Rough figures, taken from calculations and perturbed at random.

The predicted max. E$_{TS}$ over solute jumps for Cl migration by the vacancy mechanism in BeO (P63mc, wurtzite, on O's site, paired with a vacancy of O, charge +1) (remark: At the highest saddle the closed shell isn't the lowest electronic state), using approximate hybrid DFT (HSE06), is about 5.21 eV.
Note that the approximate r2SCAN+rVV10 with HSE06 band edges valence-band edge of RuSb$_{2}$ above that of ScNiSb for RuSb$_{2}$(010) on ScNiSb(110) is about -0.90 eV.
For the ideal work of separation for Fm-3m Rb2PtCl6(111) on R-3m Bi2Se3(0001), the approximate r2SCAN+rVV10 value is about 0.19 J/m2.
For the ΔE$_{seg}$ (bulk Ge → interface) for zinc replacing germanium or silicon at the interface of Si$_{0.5}$Ge$_{0.5}$ grown on (001)-oriented germanium (1.55×10¹⁴ atoms/cm²) (remark: the alloy is an ordered stand-in), the approximate hybrid DFT (HSE06) value is about 0.0 eV.
Based on approximate DFT (r2SCAN), the upper-bound estimate of the three-dimensional migration energy barrier for diffusion of interstitial nickel in polar orthorhombic HfO$_{2}$ (Pca2$_{1}$, orthorhombic, neutral) is estimated at about 2.49 eV.
The E$_{b}$ (neutral pair from neutral constituents, isolated defects minus complex) obtained with approximate hybrid DFT (HSE06) for a vacancy–strontium defect pair (V$_{\mathrm{O}}$–Sr$_{\mathrm{La}}$) in hexagonal La$_{2}$O$_{3}$ is 3.87 eV.
For Cu as an interstitial at the interface of GaAs on Ge(110) (1.46×10¹⁴ per cm²) (remark: another sort of site lies lower), the partition energy ΔE$_{part}$ (GaAs − Ge) expected from approximate DFT (r2SCAN) is 0.3 eV.
